- Ba2AgAl7 [P-4m2, No. 115], (201) slab: ML-r²SCAN oxygen adsorption energy calculated with the r²SCAN functional -2.25 eV
- V7Co6Pt2Au4Hg2In7 [Amm2], (001) surface: ML-RPBE RPBE adsorption energy of OH 1.06 eV